Surrogate-model predictions for known or invented materials

With ML-r2SCAN meta-GGA, we obtain for CoCrCs2O5 (space group Cmcm, orthorhombic) a hole eff. mass of 15.7 m0.

Calculations on F-43m GaN(110) on P63/mmc GaSe(0001) with ML-r²SCAN+rVV10 with HSE06 band edges yield a valence-band offset (GaN minus GaSe) of -0.85 eV.

With ML-RPBE, we obtain for a (103)-oriented Cu4InCaSi4 surface (space group P4/mmm, tetragonal) an adsorption energy of CO calculated with the RPBE functional of -0.47 eV.

With an ML model of a dielectric-dependent hybrid+SOC, we obtain for La0.5Bi0.5Sc0.5In0.5O3/LaAlO3 on BaHf0.25Ti0.75O3(001) (remark: this method failed a lab check) a conduction-band offset (LaAlO3 minus La0.5Bi0.5Sc0.5In0.5O3) of 0.50 eV.

Calculations on β-AlGaO3/β-Al0.25In0.25Ga1.5O3 on β-Al0.75In0.5Ga0.75O3(−201) with an ML model of a dielectric-dependent hybrid+SOC (remark: this method failed a lab check) yield a conduction-band offset (β-Al0.25In0.25Ga1.5O3 minus β-AlGaO3) of -0.62 eV.

With ML-r2SCAN meta-GGA, we obtain for Sc6GeS5 (space group P6322) an elastic shear modulus of 63 GPa.

With ML-r2SCAN meta-GGA, we obtain for a-SiO2 with a PdTi metal gate (remark: a learned potential made the glass) an unrelaxed work of adhesion of 1.71 J/m2.

With ML-r2SCAN meta-GGA, we obtain for a (10-10)-oriented AlCo3Nb2 surface (space group P63/mmc, hexagonal) a work function Φ of 4.32 eV.

With ML-r2SCAN meta-GGA, we obtain for the (110) surface of Lu3Ga5O12 (space group Ia-3d) an E_vac − E_VBM of 6.09 eV.

With ML-r²SCAN+rVV10 with HSE06 band edges, we obtain for a film of hexagonal ZnO(0001)A on orthorhombic MoO3(100) a valence-band offset (ZnO minus MoO3) of 1.45 eV.

With ML-r²SCAN+rVV10, we obtain for a neutral Se vacancy in Ba4Sb2Se (space group I-42d) (Se-rich) a defect formation energy of 4.96 eV.

Calculations on NbO on Cd2SeTe(001) with ML-r²SCAN with HSE06 band edges (remark: this method failed a lab check) yield a ΦBn of 0.10 eV.